Surrogate-model predictions

We ran ML-predicted r2SCAN+rVV10 on P6222 NbSi2(0001) on P-6m2 WC(10-10) and found that its work of separation (WoS) is 4.02 J/m2.

We ran ML-predicted r2SCAN+rVV10 on the hexagonal V2GaC(0001)/cubic Mo(110) interface and found that its work of separation (WoS) is 5.83 J/m2.

When the cubic ZnS(110)/rhombohedral GaF3(0001) interface is calculated with ML-predicted r2SCAN+rVV10, the work of separation (WoS) is 0.63 J/m2.

When P63/mmc Zn(0001) on I-42m Ag2BaGeS4(001) is calculated with ML-predicted r2SCAN+rVV10 (remark: this method failed a lab check: work of separation), the work of separation (WoS) is 0.57 J/m2.

We ran ML-predicted r2SCAN+rVV10 on the rhombohedral Ti5Al2C3(0001)/cubic SrTe(100) interface (remark: this method failed a lab check: work of separation) and found that its work of separation (WoS) is 1.23 J/m2.

We ran ML-predicted r2SCAN+rVV10 on the cubic TbZn(100)/tetragonal RuO2(110) interface and found that its work of separation (WoS) is 5.62 J/m2.

When the cubic Fe3Al(110)/cubic Ge(100) interface is calculated with ML-predicted r2SCAN+rVV10 (remark: this method failed a lab check: work of separation), the work of separation (WoS) is 2.65 J/m2.

We ran ML-predicted r2SCAN+rVV10 on the cubic Pt(110)/hexagonal Ti3Se4(10-10) interface and found that its work of separation (WoS) is 2.84 J/m2.

We ran ML-predicted r2SCAN+rVV10 on the cubic Au(100)/trigonal SrSb2O6(10-12) interface (remark: this method failed a lab check: work of separation) and found that its work of separation (WoS) is 0.87 J/m2.

When Cmcm FeAl6(001) on P63/mmc RhTe(10-10) is calculated with ML-predicted r2SCAN+rVV10, the work of separation (WoS) is 1.87 J/m2.

We ran ML-predicted r2SCAN+rVV10 on the cubic ErMg(100)/cubic CaO(100) interface (remark: this method failed a lab check: work of separation) and found that its work of separation (WoS) is 1.06 J/m2.

We ran ML-predicted r2SCAN+rVV10 on the cubic YPt3(110)/tetragonal InGaAs2(112) [zincblende (110)] interface (remark: this method failed a lab check: work of separation) and found that its work of separation (WoS) is 3.04 J/m2.

We ran ML-predicted r2SCAN+rVV10 on Sn(100) bonded to baddeleyite-structured ZrO2(001) (remark: this method failed a lab check: a work of adhesion's change between two substrates) and found that its interfacial cleavage energy is 0.62 J/m2.

When the tetragonal ZrS(001)/cubic Ag(111) interface is calculated with ML-predicted r2SCAN+rVV10, the work of separation (WoS) is 0.94 J/m2.

When Fm-3m TaC(100) on Pnma GeS(100) is calculated with ML-predicted r2SCAN+rVV10 (remark: this method failed a lab check: work of separation), the work of separation (WoS) is 0.78 J/m2.

We ran ML-predicted r2SCAN+rVV10 on Tl(0001) bonded to C-terminated Ti3AlC(001) (remark: this method has passed no lab check, and failed one on pairs that react) and found that its interfacial cleavage energy is 1.5 J/m2.

When the orthorhombic PtGe2(010)/monoclinic MoO2(100) interface is calculated with ML-predicted r2SCAN+rVV10, the work of separation (WoS) is 1.13 J/m2.

We ran ML-predicted r2SCAN+rVV10 on the cubic BeSe(110)/cubic BN(110) interface and found that its work of separation (WoS) is 1.03 J/m2.

We ran ML-predicted r2SCAN+rVV10 on the tetragonal Cr5B3(101)/cubic AlAs(100) interface (remark: this method failed a lab check: work of separation) and found that its work of separation (WoS) is 3.22 J/m2.

We ran ML-predicted r2SCAN+rVV10 on the cubic ZrC(100)/hexagonal CdBr2(0001) [4H polytype] interface (remark: this method failed a lab check: work of separation) and found that its work of separation (WoS) is 0.44 J/m2.

We ran ML-predicted r2SCAN+rVV10 on P6/mmm ThNi2(10-11) on R-3c Ti2O3(11-20) and found that its work of separation (WoS) is 2.06 J/m2.

We ran ML-predicted r2SCAN+rVV10 on the trigonal IrGe4(0001)/hexagonal NiSb(10-10) interface and found that its work of separation (WoS) is 1.66 J/m2.

When the tetragonal Ta2Ni(101)/orthorhombic ZrTe5(010) interface is calculated with ML-predicted r2SCAN+rVV10, the work of separation (WoS) is 2.31 J/m2.

When Pmmn Cu3Sn(001) on Cmcm YGe(010) is calculated with ML-predicted r2SCAN+rVV10, the work of separation (WoS) is 2.17 J/m2.